Estimates, from a fitted model

# ML-estimated thermal conductivity [W/(m K)]
SnAuZr: 9
CaLa3.2Lu0.8Ti4O15: 1.4
Li9Fe9Se16: 3.7
Cd0.83Zn0.17Te: 2.3
K2.5BiAg0.5S3: 0.56
Bi3LiO5: 1.4
Si2Pt: 30
Rb3VSe4: 0.73